Compound & Space group & Theory & Ionization energy [eV] \\
\hline
tetragonal Ba$_{2}$Ra$_{2}$Zr$_{3}$O$_{8}$Se$_{2}$ (001) & I4/mmm, no. 139 & ML-DFT-r2SCAN & 5.8 \\
tetragonal In$_{2}$WO$_{6}$ (311) & P4$_{2}$/mnm, no. 136 & ML-r²SCAN+rVV10 & 7.3 \\
tetragonal Ge$_{2}$H$_{2}$S$_{3}$ (101) & P$\bar{4}$2$_{1}$c, no. 114 & ML-r²SCAN+rVV10 & 6.5 \\
triclinic BaZr$_{6}$O$_{13}$ (001) & P$\bar{1}$, no. 2 & ML-DFT-r2SCAN & 6.5 \\